compound	space group	functional	formation energy [eV per atom]
cubic Y3ScB9	Fm-3m	ML-r²SCAN	-0.65
Bi2SnSe5	P21/m	ML-r2SCAN+rVV10	-0.37
monoclinic C7H6O3S	P21/c	ML-r2SCAN+rVV10	-0.29
monoclinic Sr4RhAg2	C2/m	ML-r²SCAN	-0.21
TiNb2Sn	Ama2	ML-r²SCAN	-0.24
triclinic Te32Pd10RhPb15	P1	ML-r²SCAN	-0.36
trigonal NaTl2Th2N5	P3m1	ML-r²SCAN	-0.63
Y5Ru4Te5	P4/n	ML-r2SCAN+rVV10	-0.96